formula	method	specific interfacial energy [J/m^2]
rhodium silicide/AlGaSb2(110) metal-semiconductor junction	ML-r²SCAN	0.78